Machine-learning estimates, not calculations

When the Sn–vacancy pair moving on the C sublattice in 3C-carborundum (charge state -2) is calculated with ML-predicted HSE, the migration barrier is 5.14 eV.
When S migration by the interstitial mechanism in ZrO2 in P42/nmc (tetragonal, charge +2) is calculated with surrogate r²SCAN, the migration barrier is 1.34 eV.
We ran ML-r²SCAN on migration of the Pt interstitial in fluorite-type calcium difluoride (charge state 0) and found that its migration barrier is 1 eV.
We ran estimated r²SCAN on the S–vacancy pair moving on the Se sublattice in zinc-blende ZnSe (charge state 0) and found that its migration barrier is 2.25 eV.
We ran ML-estimated r²SCAN on migration of the Co interstitial in wurtzite aluminium nitride (charge state +3) and found that its migration barrier is 2.66 eV.
We ran estimated HSE on migration of the Ga interstitial in zinc-blende ZnTe (charge state 0) and found that its migration barrier is 0.99 eV.
We ran surrogate HSE on the Ni–vacancy pair moving on the Zn sublattice in zinc-blende ZnS (charge state 0) and found that its migration barrier is 1.61 eV.
When migration of the Ba interstitial in zinc-blende gallium(III) antimonide (charge state +2) is calculated with ML-r²SCAN, the migration barrier is 1.36 eV.